Estimates for ideal, clean interfaces

{"compound": "Nb2Se(001) on an YPtSb(110) substrate", "method": "estimated r2SCAN+rVV10", "remark": "this method failed a lab check: work of separation", "work of separation [J/m²]": 1.29}
{"compound": "Fm-3m LaS(100) on Fm-3m Al(110)", "method": "estimated r2SCAN+rVV10", "work of separation [J/m²]": 1.28}
{"compound": "Im-3m Cs(110) on I4/mmm HfH2(101)", "method": "estimated r2SCAN+rVV10", "work of separation [J/m²]": 0.48}
{"compound": "Ir3Ge7(110) on a Ti(10-10) substrate", "method": "estimated r2SCAN+rVV10", "work of separation [J/m²]": 4.09}
{"compound": "Im-3m Nb(110) on F-43m ZnTe(100)", "method": "estimated r2SCAN+rVV10", "remark": "this method failed a lab check: work of separation", "work of separation [J/m²]": 1.84}
{"compound": "Ta2O5(110) with a W(110) overlayer", "method": "estimated r2SCAN+rVV10", "remark": "this method failed a lab check: a work of adhesion's change between two substrates", "work of separation [J/m²]": 1.65}
{"compound": "Cu(110) on a ScVO4(100) substrate", "method": "estimated r2SCAN+rVV10", "remark": "this method failed a lab check: work of separation", "work of separation [J/m²]": 0.91}
{"compound": "CdP2(100) on a LaCrO3(100) substrate", "method": "estimated r2SCAN+rVV10", "work of separation [J/m²]": 1.12}
{"compound": "TmAu(100) on a TiO2(100) [P42/mnm] substrate", "method": "estimated r2SCAN+rVV10", "remark": "this method failed a lab check: work of separation", "work of separation [J/m²]": 2.37}
{"compound": "hexagonal Co(10-10) on a ThNi2(10-11) substrate", "method": "estimated r2SCAN+rVV10", "work of separation [J/m²]": 3.54}
{"compound": "CoGe(001) on a SnO(001) substrate", "method": "estimated r2SCAN+rVV10", "remark": "this method failed a lab check: work of separation", "work of separation [J/m²]": 1.47}
{"compound": "RuSi(110) with a Re(0001) overlayer", "method": "estimated r2SCAN+rVV10", "remark": "this method has passed no lab check, and failed one on pairs that react", "work of separation [J/m²]": 4.68}
{"compound": "P-3m1 SnS2(0001) on C2/c LuNbO4(22-1)", "method": "estimated r2SCAN+rVV10", "work of separation [J/m²]": 0.3}
{"compound": "V-terminated V3Si(111) with a Pb(111) overlayer", "method": "estimated r2SCAN+rVV10", "remark": "this method has passed no lab check, and failed one on pairs that react", "work of separation [J/m²]": 2.35}
{"compound": "P42/mnm MnF2(110) on Pmn21 Ag3PS4(100)", "method": "estimated r2SCAN+rVV10", "work of separation [J/m²]": 0.49}
{"compound": "Fm-3m Au(100) on Pnma Co2Si(101)", "method": "estimated r2SCAN+rVV10", "work of separation [J/m²]": 3.08}
{"compound": "CrB(111) on a SrTiO3(110) substrate", "method": "estimated r2SCAN+rVV10", "remark": "this method failed a lab check: work of separation", "work of separation [J/m²]": 1.41}
{"compound": "CuAl2(101) on an YGe(001) substrate", "method": "estimated r2SCAN+rVV10", "work of separation [J/m²]": 1.91}
{"compound": "I4/mmm NbPd3(001) on P-43m Cu3TaS4(110)", "method": "estimated r2SCAN+rVV10", "remark": "this method failed a lab check: work of separation", "work of separation [J/m²]": 2.04}
{"compound": "P63/mmc Ti2AlN(10-10) on P6/mmm BaAg5(10-10)", "method": "estimated r2SCAN+rVV10", "work of separation [J/m²]": 1.52}
{"compound": "P4/mmm CuAu(110) on P63/mmc Re(10-10)", "method": "estimated r2SCAN+rVV10", "work of separation [J/m²]": 3.63}
{"compound": "I4/mcm Mo2B(211) on Fm-3m ZrC(100)", "method": "estimated r2SCAN+rVV10", "work of separation [J/m²]": 3.31}
{"compound": "HfSi(110) on a V2AlC(0001) substrate", "method": "estimated r2SCAN+rVV10", "work of separation [J/m²]": 3.92}
{"compound": "YSe(100) on a Cr2AlC(10-10) substrate", "method": "estimated r2SCAN+rVV10", "work of separation [J/m²]": 1.09}
{"compound": "Mg2SiO4(101) on a CuInO2(11-20) substrate", "method": "estimated r2SCAN+rVV10", "work of separation [J/m²]": 2.04}
{"compound": "Ta2Ni(110) on a LuMg(100) substrate", "method": "estimated r2SCAN+rVV10", "work of separation [J/m²]": 3.68}
{"compound": "CrB4(101) on a ThN(100) substrate", "method": "estimated r2SCAN+rVV10", "work of separation [J/m²]": 2.45}
{"compound": "P42/mnm CoGa3(001) on P-3m1 Ag2F(01-11)", "method": "estimated r2SCAN+rVV10", "work of separation [J/m²]": 1.86}
{"compound": "HoHg(100) on a tetragonal ZrO2(001) substrate", "method": "estimated r2SCAN+rVV10", "remark": "this method failed a lab check: work of separation", "work of separation [J/m²]": 2.76}
{"compound": "Sr3SnO(100) on a FeNi3(100) substrate", "method": "estimated r2SCAN+rVV10", "work of separation [J/m²]": 2.55}
{"compound": "Li2SiO3(100) with a Zn(0001) overlayer", "method": "estimated r2SCAN+rVV10", "remark": "this method failed a lab check: a work of adhesion's change between two substrates", "work of separation [J/m²]": 0.48}
{"compound": "NbSe2(0001) on a HoTl(111) substrate", "method": "estimated r2SCAN+rVV10", "work of separation [J/m²]": 1.9}